A fitted model's guesses for possibly hypothetical materials:

YRbS₂ in R3̄m, no. 166, chromium atom occupying an yttrium lattice site | ML-DD-RSH-CAM (remark: further charges may be stable) | acceptor ionization energy (0/1-) 2.62 eV
BeSe (beryllium selenide) in Fm3̄m, no. 225, nitrogen atom occupying a selenium lattice site | ML-r2SCAN+rVV10 with HSE06 band edges (remark: further charges may be stable) | acceptor ionization energy (0/1-) 0.02 eV
chalcopyrite silver indium telluride, vacancy on the tellurium sublattice | ML-DD-RSH-CAM (remark: further charges may be stable) | acceptor ionization energy (0/1-) 0.99 eV
MgCd₂As₂ in Cmc2₁, no. 36, silicon atom occupying an arsenic lattice site | ML-hybrid DFT (HSE06) (remark: further charges may be stable) | acceptor ionization energy (0/1-) 0.07 eV
Ga₃Sr₃SbSi₂O₁₄ in P321, no. 150, nitrogen atom occupying an oxygen lattice site | ML-r2SCAN with HSE06 band edges (remark: further charges may be stable) | acceptor ionization energy (0/1-) 2.67 eV
LaMg3Bi3 in R-3, Li on Mg's site | ML-hybrid DFT (HSE06) (remark: further charges may be stable) | acceptor ionization energy (0/1-) 0.00 eV
BaYO₄B in Ama2, no. 40, potassium atom occupying a barium lattice site | ML-hybrid DFT (HSE06) (remark: further charges may be stable) | acceptor ionization energy (0/1-) 0.63 eV
YPSe in Pnma, Sb on Se's site | ML-r2SCAN with HSE06 band edges (remark: further charges may be stable) | acceptor ionization energy (0/1-) 0.40 eV
YB₃O₆ (yttrium metaborate) in R3̄m, no. 166, nitrogen atom occupying an oxygen lattice site | ML-r2SCAN+rVV10 with HSE06 band edges (remark: further charges may be stable) | acceptor ionization energy (0/1-) 2.93 eV
NaPrSe₂O₈ in P1̄, no. 2, nitrogen atom occupying an oxygen lattice site | ML-r2SCAN with HSE06 band edges (remark: further charges may be stable; 4f levels left out) | acceptor ionization energy (0/1-) 3.40 eV
Ag₂RbBO₃ in Pmmn, no. 59, boron self-interstitial | ML-hybrid DFT (HSE06) (remark: further charges may be stable) | acceptor ionization energy (0/1-) 2.30 eV
SnHfS₃ in Pnma, no. 62, vanadium atom occupying a hafnium lattice site | ML-r2SCAN+rVV10 with HSE06 band edges (remark: further charges may be stable) | acceptor ionization energy (0/1-) 0.48 eV
GaAlCBrCl in P1, no. 1, boron atom occupying a carbon lattice site | ML-r2SCAN+rVV10 with HSE06 band edges (remark: further charges may be stable) | acceptor ionization energy (0/1-) 1.42 eV
Ca₂NF (calcium nitride fluoride) in Fd3̄m, no. 227, lithium atom occupying a calcium lattice site | ML-DD-RSH-CAM (remark: further charges may be stable) | acceptor ionization energy (0/1-) 1.35 eV
NbCu₃Te₄ in P4̄3m, no. 215, interstitial hydrogen | ML-DD-RSH-CAM (remark: further charges may be stable) | acceptor ionization energy (0/1-) 0.88 eV
ScVO₄ (scandium vanadate) in Cmcm, no. 63, silicon atom occupying a vanadium lattice site | ML-r2SCAN with HSE06 band edges (remark: further charges may be stable) | acceptor ionization energy (0/1-) 1.44 eV